formula & theory & estimated second layer's gap [eV] \\
\hline
Si1−xGex (x = 0.875)/GaAs1−xPx (x = 0.1875) interface on GaAs(110) & ML-HSE06 + spin-orbit coupling & 1.42 \\
AlxGa1−xN (x = 0.75)/In0.3125Al0.25Ga0.4375N interface on GaN(10−10) & ML-HSE06 + spin-orbit coupling & 2.65 \\
In0.625Ga0.375As0.9375P0.0625/Ge interface on InAs(001) & ML-HSE06 + spin-orbit coupling & 0.142 \\
InxAl1−xAs (x = 0.75)/In0.5Al0.5As0.3125Sb0.6875 interface on InAs(001) & ML-HSE06 + spin-orbit coupling & 0.95 \\
InAs1−xPx (x = 0.75)/Hg0.25Zn0.375Mg0.375S0.0625Se0.9375 interface on GaAs(001) & ML-HSE06 + spin-orbit coupling & 1.82 \\
In0.75Ga0.25As0.5P0.5/GaAs1−xSbx (x = 0.9375) interface on InP(001) & ML-HSE06 + spin-orbit coupling & 0.66 \\
InAs1−xPx (x = 0.5625)/In0.5Al0.5As0.875Sb0.125 interface on GaAs(001) & ML-HSE06 + spin-orbit coupling & 1.20 \\
InxGa1−xSb (x = 0.25)/ZnSe1−xTex (x = 0.375) interface on GaP(001) & ML-HSE06 + spin-orbit coupling & 1.63 \\
Hg0.3125Mg0.6875S0.3125Se0.6875/InxAl1−xAs (x = 0.25) interface on InP(001) & ML-HSE06 + spin-orbit coupling & 1.82 \\
In0.25Ga0.75As0.75Sb0.25/In0.625Ga0.375As0.5P0.5 on InP(001) & ML-HSE06 + spin-orbit coupling & 0.98 \\
Cd0.25Mg0.75S0.3125Se0.6875/AlxGa1−xSb (x = 0.4375) interface on In0.8125Al0.1875As(001) & ML-HSE06 + spin-orbit coupling & 1.10 \\
ZnSe1−xTex (x = 0.6875)/InxGa1−xAs (x = 0.75) interface on In0.3125Ga0.6875Sb(001) & ML-HSE06 + spin-orbit coupling & 0.172 \\
Zn0.75Cd0.1875Mg0.0625S0.125Se0.875/AlAs interface on GaAs(110) & ML-HSE06 + spin-orbit coupling & 1.96 \\
GaAs1−xPx (x = 0.3125)/In0.4375Ga0.5625As0.4375P0.5625 interface on GaAs(001) & ML-HSE06 + spin-orbit coupling & 1.43 \\
CdS1−xTex (x = 0.875)/Al0.4375Ga0.5625As0.9375Sb0.0625 interface on InP(001) & ML-HSE06 + spin-orbit coupling & 1.25 \\
MgSe/In0.25Ga0.75As0.1875Sb0.8125 interface on GaSb(001) & ML-HSE06 + spin-orbit coupling & 0.338 \\